# Approximate values from a learned model for materials that may not exist

Within ML-r2SCAN with HSE06 band edges, the YIr2–Si(110) interface (remark: this method failed a lab check) is found to have an n-type SBH of 0.54 eV. Within ML-r2SCAN with HSE06 band edges, the CaAg–AlGaN2(10-10) interface (remark: this method failed a lab check) is found to have an n-type SBH of 1.95 eV.